formula & space group & case & method & remark & result \\
\hline
La20Y2Lu3V20O5 & I4/mmm & (103) surface & ML-r²SCAN+rVV10 & - & work function 2.95 eV \\
Al6Ni11Na2 & #166 & - & ML-PBEsol & - & shear modulus 47.9 GPa \\
GaZn3AgS5 & #1 & Li_Zn & an ML model of the study of a defect (r²SCAN, against HSE06's band edges, with one trapped carrier's self-interaction removed) & further charges may be stable & defect's formation energy in mid-gap, under the growth that favours it -0.14 eV \\
hexagonal GaN(10-10)/cubic Rb2O(111) & - & - & ML-r²SCAN+rVV10 with HSE06 band edges & - & valence offset (film less substrate) -2.07 eV \\
Zr & #194 & dilute Sc solute & ML-r²SCAN & - & heat of solution from its element -0.02 eV \\
RbMgAuS2 & Cmme & - & ML-r²SCAN+rVV10 & - & formation energy -1.17 eV/atom \\
bcc Ca & - & dilute Mo solute & ML-r²SCAN & - & heat of solution from its element 1.84 eV \\
Y2Zn2Sn & P4/mbm & (100) surface & ML-RPBE & - & adsorption energy of H by RPBE -0.61 eV \\
B in the Al matrix (T = 900 K) & - & - & ML-r²SCAN & - & free energy of segregation to grain boundaries -0.75 eV \\
orthorhombic perovskite IrCaO3 (001) surface & - & - & ML-r²SCAN & - & surface energy 1.45 J/m2 \\
Li3Ti2InO8 & Pmma & - & ML-r²SCANh & - & static dielectric constant 23.7 \\
ScSb2S4Br (100) surface & #12 & - & ML-r²SCAN+rVV10 & - & surface energy 0.27 J/m2 \\
melt-quenched amorphous Ge32.4Mg1.4O66.2 & - & - & ML-r²SCAN & a learned potential made the glass & formation energy -2.13 eV/atom \\
amorphous Si31Nb33Te36 & - & - & ML-r²SCAN with HSE06's shift & a learned potential made the glass; this method failed a lab check & estimated Tauc gap 1.62 eV \\
amorphous Nb55Al31Si8La6 oxide & - & - & ML-r²SCAN+rVV10 & a learned potential made the glass & density 4.11 g/cm³ \\
interface between crystalline AgIr and a-HfSiO4 & - & - & ML-r²SCAN & a learned potential made the glass; this method failed a lab check & effective work function 4.76 eV \\
TlTcSe2O8 & #148 & - & ML-HSE06 & - & estimated band gap 2.04 eV \\
orthorhombic BaAu2P4(001)/tetragonal Hf3Si2(100) stack & - & - & ML-r²SCAN+rVV10 & this method failed a lab check & work of separation 3.22 J/m² \\
melt-quenched amorphous germanium-antimony-phosphorus-tellurium (13 at.% Ge, 27 at.% Sb, 16 at.% P and 44 at.% Te) & - & - & ML-r²SCAN with HSE06's shift & a learned potential made the glass; this method failed a lab check & estimated Tauc gap 0.52 eV \\
Er3AgS & Pnma & - & ML-r²SCAN & - & phonon-limited resistivity at 300 K 93 μΩ cm \\
amorphous S66La20W14 oxide & - & - & ML-r²SCAN & a learned potential made the glass & static dielectric constant 8.3 \\
GaN & #186 & Mg_Ga & ML-HSE06 & further charges may be stable & transition level above valence band (0/-1) 0.22 eV \\
Pb2SiO4 & #227 & neutral V_Si, Si-rich limit & ML-r²SCAN+U & - & formation energy 11.08 eV \\
hexagonal WC(10-10)/hexagonal MgTe(10-10) stack, fit 2 & - & - & ML-r²SCAN+rVV10 & this method failed a lab check & work of separation 0.88 J/m² \\